A fitted model's guesses for materials that may not exist (not calculations):

With ML-r²SCAN+rVV10, we obtain for ScGe(001) on an Ag₂F(011̄1) substrate (remark: this method failed a lab check) a work of separation of 2.08 J/m2.
Calculations on Co₃Ru₃Rh₂ (space group P3̄1m) with ML-r²SCAN yield a bulk elastic modulus of 255 GPa.
With ML-r²SCAN, we obtain for Cs₁₄V₄Ag₃Sb₃O₂₆ (space group P4₂/mmc) a predicted band-gap energy of 2.11 eV.
Calculations on W(110) on a SrO-terminated cubic perovskite-type SrTiO₃(001) substrate with ML-r²SCAN+rVV10 (remark: this method failed a lab check) yield a work of separation of 1.15 J/m2.